an ML model of a calculation of effective masses (r2SCAN on HSE06+D3's structure, without spin-orbit coupling) gives GaSBr in Pbca a ⟨m$_h$*⟩ of 3.2 m_0.
ML-DFT-r2SCAN predicts that CaSnV$_2$O$_8$ in C2/m has an effective mass of holes of 2.39 m_0.
ML-DFT-r2SCAN gives Zr$_2$TiO$_6$ in Fddd an effective mass of holes of 2.19 m_0.
ML-DFT-r2SCAN gives Er$_2$Mg$_2$S$_5$ in Pna2$_1$ an effective mass of holes of 1.09 m_0.
ML-r2SCAN+rVV10 gives U$_5$Te$_4$Se$_6$I$_{10}$ in C2/m an effective mass of holes of 8.7 m_0.
ML-r2SCAN+rVV10 gives K$_2$HfBr$_5$F in I4mm an effective mass of holes of 1.21 m_0.
ML-r2SCAN+rVV10 predicts that RbReH$_2$Cl$_8$ in P-1 has an effective mass of holes of 6.2 m_0.
ML-DFT-r2SCAN gives Zr$_2$MoO$_6$ in C2/m an effective mass of holes of 2.69 m_0.
ML-r2SCAN+U gives Fe$_{25}$Hg$_3$Rh$_3$O$_{36}$ in P4$_1$22 an effective mass of holes of 6.6 m_0.
ML-r2SCAN+U gives Zn3Sc2Al4O12 in Cc an effective mass of holes of 4.0 m_0.
ML-r2SCAN+U gives MnV$_4$O$_{12}$ in P1 an effective mass of holes of 11.0 m_0.
ML-DFT-r2SCAN gives Gd$_2$TcO$_5$ in I4/m an effective mass of holes of 3.5 m_0.
ML-r2SCAN+U predicts that Sr$_3$Ge$_2$O$_8$ in P4$_2$/nmc has an effective mass of holes of 4.7 m_0.
ML-r2SCAN+rVV10 predicts that C$_{22}$H$_{12}$S$_2$ in Cm has an effective mass of holes of 4.7 m_0.
ML-HSE06 with spin-orbit coupling where it matters, averaged at 300 K, over all directions predicts that LiBe$_2$AlSe$_4$ in I-4 has a HSE06 mean hole effective mass m$_h$* of 0.71 m_0.
ML-r2SCAN+rVV10 gives K2Ag2HfTe4 in C222 an effective mass of holes of 0.64 m_0.
ML-DFT-HSE06 predicts that BeSiBi$_4$S$_2$O$_7$ in P-1 has an effective mass of holes of 1.06 m_0.
ML-r2SCAN+rVV10 predicts that YLu2B3SeO8 in R3 has an effective mass of holes of 3.8 m_0.
ML-r2SCAN+rVV10 predicts that Zr$_2$TiSe$_6$ in P-3m1 has an effective mass of holes of 0.37 m_0.
ML-r2SCAN+rVV10 gives C$_{27}$H$_{33}$Cl$_3$O$_5$ in P2$_1$/c an effective mass of holes of 16.0 m_0.
ML-DFT-r2SCAN gives PdSn(PO$_4$)$_2$ in P1 an effective mass of holes of 10.1 m_0.
ML-r2SCAN+rVV10 gives C$_7$H$_5$MnGeO$_5$ in P2$_1$/c an effective mass of holes of 25.2 m_0.
ML-r2SCAN+rVV10 gives KTlAgF$_6$ in C2 an effective mass of holes of 22.2 m_0.
ML-DFT-r2SCAN gives KLiCdS$_2$ in P3m1 an effective mass of holes of 1.30 m_0.
ML-r2SCAN+rVV10 gives C$_{10}$H$_{12}$BrNO$_3$Se in P2$_1$ an effective mass of holes of 7.4 m_0.
ML-r2SCAN+U gives Ti$_3$Mn$_5$Sn$_2$Hg$_5$O$_{20}$ in C2/c an effective mass of holes of 5.7 m_0.
ML-DFT-r2SCAN predicts that CaSr(CN$_2$)Cl$_2$ in Cm has an effective mass of holes of 4.5 m_0.
ML-r2SCAN+rVV10 gives Rb$_4$Ge$_2$Sb$_2$OS$_7$I$_2$ in P1 an effective mass of holes of 3.7 m_0.
ML-DFT-r2SCAN predicts that Cs4Ag3O6 in C2/m has an effective mass of holes of 6.8 m_0.
ML-DFT-r2SCAN gives CdSnO$_3$ (cadmium metastannate) in Pna2$_1$ an effective mass of holes of 5.3 m_0.
ML-r2SCAN+rVV10 gives Cs$_2$SrHgCl$_6$ in Fm-3m an effective mass of holes of 1.62 m_0.
ML-r2SCAN+rVV10 predicts that C$_{10}$H$_8$Ti$_2$O$_5$ in Ima2 has an effective mass of holes of 5.8 m_0.